crystal & symmetry & theory & result \\
\hline
Hf-Mg-Ru-Au compound Hf2Mg5RuAu11 & P4/nmm, No. 129 & ML-r²SCAN & bulk elastic modulus 126 GPa \\
W deposited on 4H-SiC(000-1) & - & ML-r²SCAN & interfacial energy per unit area (γ_int) 2.5 J/m2 \\